About these data: all values are estimated by a machine-learned model of the named method and are neither calculated nor measured. Some random noise has been added.

This section concerns the interface between K(110) and Hf-terminated HfB$_2$(0001) (aluminium diboride structure) containing an amount of aluminum equivalent to 1 ML (remark: this method has passed no lab check, and failed one on pairs that react), whose relaxed separation work in estimated r²SCAN+rVV10 is about 0.98 J m-2.
Modelling RuSi(110) (caesium chloride structure) coated with Pb(001), with 1/3 ML of hydrogen at the boundary (remark: not checked against measurements) with estimated r²SCAN, one finds that the relaxed separation energy per unit area is 0.90 J m-2.
[estimated r²SCAN] The impurity-modified work of separation for Ag(111) deposited over a sheet density of 5.7e14 sulfur atoms per cm² on SiO$_2$(111) (α-cristobalite structure) (remark: not checked against measurements) is 0.3 J m-2.
For the relaxed separation work (lower of the values for leaving the impurity on the film or on the substrate) for an interface holding 10.0 atoms/nm² of manganese between Ir(001) and TiN(001) (rock salt structure) (remark: not checked against measurements), the estimated r²SCAN value is 3.0 J m-2.
Density functional theory with estimated r²SCAN+rVV10 puts the relaxed work of separation for Rh(111) on YF$_3$(010) (β-YF3 structure) with 13.6 atoms/nm² of hydrogen between them (remark: this method failed a lab check: a work of adhesion's change between two substrates) at 0.26 J m-2.
For the work of separation for the Pt(111)/Al$_2$SiO$_5$(001) (andalusite structure) junction incorporating an amount of oxygen equivalent to 0.18 ML (remark: not checked against measurements), the estimated r²SCAN value is 0.49 J m-2.
